Surrogate-model predictions

ML-HSE06 run on 4H-SiC, extra, interstitial fluorine atom beside fluorine on the silicon site (remark: shallow levels aren't counted) finished: charge transition level (+1/0) below the conduction band minimum = 1.48 eV